formula  space group  case  theory  valence band maximum below the vacuum level [eV]
CoFeP2O7  P1  (001) face, from the bulk band edges  ML-HSE06 hybrid DFT  6.8
In4HfSe8  R3m  (10-14) face, from the bulk band edges  ML-r²SCAN+rVV10  6.0